Estimated by a model fitted to DFT

Compound & Method & Work of separation per unit area [J/m²] \\
\hline
RbTmS$_2$(0001)/cubic cadmium sulfide (111)A & surrogate r²SCAN+rVV10 & 0.33 \\